Estimates, from a fitted model

# ML-estimated a lattice parameter [ångströms]; ML-estimated formation enthalpy [eV per atom]; ML-estimated characteristic Debye temperature [kelvin]
P4̄2₁m SrSeS₂ is 6.84 -1.2 256
Fm-3m GeTeAu2 is 6.53 -0.06 136
Fm-3m Co21Si6W2 is 8.59 -0.29 434
R-3m Tl2Te2.6O0.4 is 8.55 -0.24 113
R-3m LiHoS2 is 3.967 -2.1 312
P-3m1 Na2PtSi2 is 5.372 -0.40 285
I4/mcm Bi3Mo5 is 8.43 0.19 234
I4/m K₁.₅₆Ni₀.₆Ti₇.₄O₁₆ is 10.64 -3.1 550
R3̄m K₀.₉Rb₂.₁Sb₂Au₃ is 6.47 -0.42 131
P6₃/mmc YTi₂ is 4.935 -0.04 299
P6₃mc Cu₆SnWS₈ is 7.15 -0.47 260
Fm3̄m OsPd₄ is 4.598 0.09 310
P6̄m2 CsBaCO₃F is 5.627 -2.6 243
P4₂/nmc Zn₃As₀.₆₆P₁.₃₄ is 7.72 -0.34 314
I4̄2d Ga₀.₉₅Ge₀.₀₅CuS₂ is 5.312 -0.72 350
P4/nbm CsTbTe4 is 7.23 -1.1 164
Pm3̄m K₃ClO is 5.024 -1.7 273
P6/mmm GdSiCo₄ is 5.092 -0.41 382
P4/nmm PrFe₀.₄₆Ru₀.₅₄AsO is 4.017 -1.9 317
Pm3̄m Mn₃Au₀.₉Ag₀.₁N is 3.996 -0.36 361
P4₂/mnm LiMgFeF₆ is 4.930 -3.1 510
P6₃/mmc Nb₂InO is 3.389 -1.1 311
I4₁/amd Y₀.₅₂Pr₀.₄₈VO₄ is 7.31 -3.2 419
I4/mcm Ta₂Al is 6.46 -0.24 335
I4/mmm Y(IrIn)₂ is 4.833 -0.52 206
P4/mmm SPt₅As is 4.288 -0.21 193
Fd3̄m FePr₂Se₄ is 11.30 -1.6 232
P6₂22 NdSiPt₂ is 5.460 -1.1 245
I4/mmm BaNi₂N₂ is 3.761 -0.41 333
Fm-3m FeCoCuIr is 4.073 -0.03 331
Pa-3 Pb2Co is 6.97 0.16 183
P4/nmm TmYbSi is 4.528 -0.72 237